* amorphous GaN$_{0.27}$O$_{1.09}$ deposited on single-layer WSe$_2$: ML-r2SCAN with hybrid band edges (remark: a learned potential made the glass; this method failed a lab check) CBO (Ga$_1$O$_{1.09}$N$_{0.27}$ − WSe$_2$) -0.66 eV